K8Tl3Ta2O6F9 (space group I4/mmm) was studied in ML-HSE06, where its estimated smallest direct band-gap energy Eg,dir equals 3.6 eV.